According to an ML model of the study of a defect (r²SCAN+rVV10, against HSE06's band edges), Pd<sub>S</sub> in monoclinic SrSI (space group C2/m) (remark: further charges may be stable) has a defect formation enthalpy at mid-gap E<sub>F</sub> under the growth conditions most favourable to the defect of 2.36 eV.
According to ML-r²SCAN with HSE06 band edges, N<sub>S</sub> in cubic BiCoS (space group P2<sub>1</sub>3) (in the growth that favours it most) (remark: further charges may be stable) has a defect formation energy at mid-gap of 3.20 eV.
According to an ML model of the study of a defect (r²SCAN, against HSE06's band edges), Zn<sub>Mg</sub> in PdF2-type magnesium difluoride (remark: further charges may be stable) has a defect formation enthalpy at mid-gap E<sub>F</sub> under the growth conditions most favourable to the defect of 0.34 eV.
According to ML-r²SCAN with HSE06 band edges, Be<sub>B</sub> in chalcopyrite CuBS<sub>2</sub> (in the growth that favours it most) (remark: further charges may be stable) has a defect formation energy at mid-gap of -0.36 eV.
According to an ML model of the study of a defect (r²SCAN, against HSE06's band edges), Ti<sub>Nb</sub> in monoclinic GeNb<sub>2</sub>O<sub>6</sub> (space group C2/c) (remark: further charges may be stable) has a defect formation enthalpy at mid-gap E<sub>F</sub> under the growth conditions most favourable to the defect of 0.11 eV.
According to an ML model of the study of a defect (r²SCAN, against HSE06's band edges), Mg on Si's site in Ag2SiSe3 (space group Cmc21) (remark: further charges may be stable) has a defect formation enthalpy at mid-gap E<sub>F</sub> under the growth conditions most favourable to the defect of 1.07 eV.
According to ML-r²SCAN+rVV10 with HSE06 band edges, Li<sub>Mg</sub> in orthorhombic Ba<sub>2</sub>MgBiSb (space group Cmc2<sub>1</sub>) (in the growth that favours it most) (remark: further charges may be stable) has a defect formation energy at mid-gap of 0.32 eV.
According to ML-r²SCAN with HSE06 band edges, F on O's site in Cr2O3 (space group C2/m) (in the growth that favours it most) (remark: further charges may be stable) has a defect formation energy at mid-gap of 0.40 eV.
According to ML-r²SCAN with HSE06 band edges, Y on Ti's site in SrSc2TiO6 (space group R3) (in the growth that favours it most) (remark: further charges may be stable) has a defect formation energy at mid-gap of 0.21 eV.
According to ML-r²SCAN+rVV10 with HSE06 band edges, C<sub>Se</sub> in hexagonal Te<sub>2</sub>Se (space group P6<sub>3</sub>mc) (in the growth that favours it most) (remark: further charges may be stable) has a defect formation energy at mid-gap of 3.73 eV.
At the ML model of the study of a defect (r²SCAN, against HSE06's band edges, with one trapped carrier's self-interaction removed) level, Nb on Al's site in TlAlS2 (space group C2/c) (remark: further charges may be stable) shows a defect formation enthalpy at mid-gap E<sub>F</sub> under the growth conditions most favourable to the defect of 1.36 eV.
According to ML-r²SCAN with HSE06 band edges, S on P's site in BaP10 (space group Cmc21) (in the growth that favours it most) (remark: further charges may be stable) has a defect formation energy at mid-gap of 1.00 eV.
At the ML-r²SCAN with HSE06 band edges level, Al on Zn's site in ZnGeO3 (space group R3c) (in the growth that favours it most) (remark: further charges may be stable) shows a defect formation energy at mid-gap of -0.91 eV.
According to an ML model of the study of a defect (r²SCAN+rVV10, against HSE06's band edges), O<sub>As</sub> in cubic GaAl<sub>3</sub>As<sub>4</sub> (space group P-43m) (remark: further charges may be stable) has a defect formation enthalpy at mid-gap E<sub>F</sub> under the growth conditions most favourable to the defect of 2.93 eV.
According to ML-r²SCAN+rVV10 with HSE06 band edges, Ni<sub>Ga</sub> in monoclinic AgGaTeSe (space group Cc) (in the growth that favours it most) (remark: further charges may be stable) has a defect formation energy at mid-gap of 0.80 eV.
According to ML-r²SCAN with HSE06 band edges, Cl<sub>i</sub> in rhombohedral LaSb<sub>5</sub>O<sub>12</sub> (space group R-3m) (in the growth that favours it most) (remark: further charges may be stable) has a defect formation energy at mid-gap of 2.82 eV.
At the ML-r²SCAN with HSE06 band edges level, Va<sub>Y</sub> in monoclinic La<sub>4</sub>Y<sub>2</sub>O<sub>9</sub> (space group P2<sub>1</sub>/c) (in the growth that favours it most) (remark: further charges may be stable) shows a defect formation energy at mid-gap of 0.97 eV.
At the ML model of the study of a defect (r²SCAN, against HSE06's band edges, with one trapped carrier's self-interaction removed) level, In<sub>Hf</sub> in monoclinic Na<sub>3</sub>FrHf<sub>2</sub>Te<sub>6</sub> (space group C2/m) (remark: further charges may be stable) shows a defect formation enthalpy at mid-gap E<sub>F</sub> under the growth conditions most favourable to the defect of 0.18 eV.
At the ML model of the study of a defect (r²SCAN, against HSE06's band edges) level, H<sub>i</sub> in triclinic LaAu<sub>5</sub>S<sub>4</sub> (space group P-1) (remark: further charges may be stable) shows a defect formation enthalpy at mid-gap E<sub>F</sub> under the growth conditions most favourable to the defect of 1.08 eV.
At the ML-r²SCAN with HSE06 band edges level, Li<sub>Sr</sub> in monoclinic SrGa<sub>2</sub>O<sub>4</sub> (strontium gallate) (space group P2<sub>1</sub>/c) (in the growth that favours it most) (remark: further charges may be stable) shows a defect formation energy at mid-gap of 1.55 eV.
According to an ML model of the study of a defect (r²SCAN, against HSE06's band edges), H<sub>i</sub> in tetragonal Sr<sub>2</sub>SiO<sub>4</sub> (distrontium silicate) (space group I4/mmm) (remark: further charges may be stable) has a defect formation enthalpy at mid-gap E<sub>F</sub> under the growth conditions most favourable to the defect of 1.80 eV.
According to ML-r²SCAN with HSE06 band edges, Ga<sub>Tl</sub> in trigonal Tl<sub>7</sub>ZnGa<sub>7</sub>Mo<sub>7</sub>O<sub>43</sub> (space group P312) (in the growth that favours it most) (remark: further charges may be stable) has a defect formation energy at mid-gap of 0.43 eV.
According to an ML model of the study of a defect (r²SCAN+rVV10, against HSE06's band edges), H<sub>i</sub> in orthorhombic SnS (stannous sulfide) (space group Cmcm) (remark: further charges may be stable) has a defect formation enthalpy at mid-gap E<sub>F</sub> under the growth conditions most favourable to the defect of 1.51 eV.
At the ML-r²SCAN with HSE06 band edges level, P<sub>Ca</sub> in orthorhombic CaSiP<sub>2</sub> (space group Fdd2) (in the growth that favours it most) (remark: further charges may be stable) shows a defect formation energy at mid-gap of 1.63 eV.